the copper(I) bromide (110) (F-43m)/manganese selenide (100) (Fm-3m) heterojunction was studied in ML-r²SCAN+rVV10 with HSE06 band edges, where its valence offset (film less substrate) equals -0.42 eV.

Within ML-r²SCAN, a neutral vacant N site (Va(N)) in U3AlN2 (P63/mmc) (N-rich growth conditions) is found to have a formation energy of 3.96 eV.

Ga2Ti2O7 (P21/c) was studied in ML-r²SCAN, where its static dielectric constant equals 11.0.

the zinc tin phosphide (101) (I-42d)/tungsten diselenide (0001) (P63/mmc) heterojunction was studied in ML-r²SCAN+rVV10 with HSE06 band edges, where its valence offset (film less substrate) equals -0.05 eV.

C5H8N6OS2 (P-1) was studied in ML-HSE, where its estimated band gap equals 3.62 eV.

Within ML-HSE06+SOC, a cadmium sulfide/In0.5625Ga0.4375As heterostructure, pseudomorphic on InP(110) (remark: this method failed a lab check) is found to have a hole barrier from the first layer into the second of -1.42 eV.

Within ML-r²SCAN+rVV10, 2L-NaSbO2 (remark: this method failed a lab check) is found to have a work of separation of 0.317 J/m².

Within ML-r²SCAN, S and Tl on each other's sites in TlAgS2 (I-4m2) (charge: 0) is found to have an energy to exchange two nearby atoms of 2.21 eV.

Within ML-r²SCAN, F solute in Al at 400 K is found to have a free energy of segregation to grain boundaries of -0.79 eV.

Within ML-r²SCAN, Ba3Sr8La2In4Au3(01-18) surface (R3m) is found to have an adsorption energy of CH3 by r2SCAN of -0.04 eV.

Within ML-r²SCAN, a dilute Ba impurity in Ag (P63/mmc) is found to have a heat of solution from its element of 0.87 eV.

Within ML-r²SCAN+rVV10 with HSE06 band edges, I4/mmm In(001) on I4/mmm Cd2SnO4(001) (remark: this method failed a lab check) is found to have an electron barrier of -0.59 eV.

Within ML-r²SCAN+rVV10, a-Hf26.5Nb5.8O67.6 (remark: a learned potential made the glass) is found to have a density of 8.55 g/cm³.

the a-Lu0.5Mg0.5O0.91N0.23/4H-SiC interface was studied in ML-r²SCAN with hybrid band edges (remark: a learned potential made the glass; this method failed a lab check), where its electron barrier equals -0.31 eV.

Within ML-r²SCAN, PrAuSb2 (P4/nmm) is found to have a plasma frequency of 4.60 eV.

amorphous SiO2/HfO2 with an oxide layer of 75% Sc and 25% Ge was studied in ML-r²SCAN (remark: a learned potential made the glass; this method failed a lab check; the HfO2 is largely crystalline), where its threshold shift equals -0.119 V.